Machine-learning estimates, not calculations

* P-6m2 MoP(10-10) on P63/mmc PtSn(10-10): ML-estimated r²SCAN+rVV10 work of separation per unit area 1.5 J/m²
* film of cubic Ni3Ge (100) on hexagonal Ru (0001): ML-estimated r²SCAN+rVV10 work of separation per unit area 5.05 J/m²
* film of cubic Nb3Al2C (110) on tetragonal Pt2Si (112): ML-estimated r²SCAN+rVV10 work of separation per unit area 3.82 J/m²
* Pnma Co2Si(100) on I4/mcm Mo5Ge3(100): ML-estimated r²SCAN+rVV10 work of separation per unit area 4.01 J/m²